At the ML-DFT-r2SCAN level, K3Na2Sc5C10O30 in R-3c shows a sum of IR intensities of 35910 km/mol.
According to ML-r²SCAN+U and HSE06, Ca$_4$CoSbO$_8$ in Cmmm has a sum of IR intensities of 11563 km/mol.
According to ML-DFT-r2SCAN, NaEuW$_2$O$_8$ in I$\bar{4}$ has a sum of IR intensities of 9716 km/mol.
According to ML-r²SCAN+rVV10 and r²SCAN, InCl$_3$ in Immm has a sum of IR intensities of 591 km/mol.
According to ML-DFT-r2SCAN, ZnCu$_2$NiO$_4$ in Pmn2$_1$ has a sum of IR intensities of 3368 km/mol.
At the ML-DFT-r2SCAN level, Hg$_2$PdSnO$_6$ in C2/m shows a sum of IR intensities of 6652 km/mol.
At the ML-DFT-r2SCAN level, LiLa$_2$TaO$_6$ in P$\bar{1}$ shows a sum of IR intensities of 9419 km/mol.
At the ML-r²SCAN+rVV10 and r²SCAN level, Fr4CdN2 in R-3m shows a sum of IR intensities of 2720 km/mol.
According to ML-r²SCAN+rVV10 and r²SCAN, Mg$_2$Mn$_3$O$_8$ in P6$_3$mc has a sum of IR intensities of 11531 km/mol.
According to ML-r²SCAN+rVV10 and r²SCAN, RbSr$_2$I$_5$Cl$_4$ in P$\bar{1}$ has a sum of IR intensities of 1489 km/mol.
At the ML-r²SCAN+rVV10 and r²SCAN level, trigonal Cd2GaAsS2 in P3m1, #156 shows a sum of IR intensities of 1573 km/mol.
At the ML-DFT-r2SCAN level, Ba$_2$CrSbO$_6$ in Pc shows a sum of IR intensities of 8900 km/mol.
According to ML-PBEsol+U, Er$_2$Ru$_2$S$_7$ in Fd$\bar{3}$m has a sum of IR intensities of 5599 km/mol.
According to ML-PBEsol+U, CaNiOTe in P2$_1$/m has a sum of IR intensities of 1925 km/mol.
According to ML-DFT-r2SCAN, LiLa$_2$AgS$_4$ in R3m has a sum of IR intensities of 3630 km/mol.
At the ML-r²SCAN and HSE06 level, Cs$_2$NbF$_6$ in P$\bar{3}$m1 shows a sum of IR intensities of 2347 km/mol.
At the ML-r²SCAN+rVV10 and HSE06 level, W$_2$P$_4$S$_{13}$ in P$\bar{1}$ shows a sum of IR intensities of 5504 km/mol.
At the ML-DFT-r2SCAN level, BaNb$_2$O$_3$(PO$_4$)$_2$ in R$\bar{3}$c shows a sum of IR intensities of 26005 km/mol.
According to ML-DFT-r2SCAN, Zn$_2$InGaSb$_2$P$_4$ in Aea2 has a sum of IR intensities of 2887 km/mol.
At the ML-r²SCAN+U and HSE06 level, Be$_3$Mn$_4$Si$_3$O$_{12}$Se in P$\bar{4}$3n shows a sum of IR intensities of 16371 km/mol.
According to ML-DFT-r2SCAN, pyrochlore Ho$_2$Ti$_2$O$_7$ has a sum of IR intensities of 18072 km/mol.
According to ML-DFT-r2SCAN, Mg$_2$CdSe$_3$ in I4mm has a sum of IR intensities of 1449 km/mol.
According to ML-DFT-r2SCAN, Sr2ZrSnSi2O10 in P-1 has a sum of IR intensities of 13171 km/mol.
According to ML-DFT-r2SCAN, TcCl in F-43m has a sum of IR intensities of 315 km/mol.
According to ML-r²SCAN+rVV10 and r²SCAN, Sr$_2$Mg$_4$Ni$_2$Se$_3$S$_5$ in P$\bar{1}$ has a sum of IR intensities of 4765 km/mol.
At the ML-DFT-r2SCAN level, Ca$_3$Ge$_2$O$_7$ in Pbca shows a sum of IR intensities of 8959 km/mol.
According to ML-DFT-r2SCAN, NaPrSe2 in R-3m has a sum of IR intensities of 986 km/mol.
At the ML-DFT-r2SCAN level, AlHSe in P4/nmm shows a sum of IR intensities of 2568 km/mol.
According to ML-r²SCAN+rVV10 and PBEsol+U, Y2CuInSe4 in Cmcm has a sum of IR intensities of 2523 km/mol.
At the ML-DFT-r2SCAN level, NaYb$_8$In$_3$Cl$_{20}$ in C2/c shows a sum of IR intensities of 3607 km/mol.
At the ML-r²SCAN+U and HSE06 level, Y$_2$ZnO$_4$ in I4/mmm shows a sum of IR intensities of 5556 km/mol.
At the ML-DFT-r2SCAN level, Sr2ZnZrSe5 in I41/amd shows a sum of IR intensities of 3161 km/mol.